A fitted model's guesses.

Y$_{35}$Se [No. 6] | ML-DFT-r2SCAN | cohesive energy E$_c$ 4.17 eV atom⁻¹
ScIn2N3 [Cm] | ML-DFT-r2SCAN | cohesive energy E$_c$ 4.55 eV atom⁻¹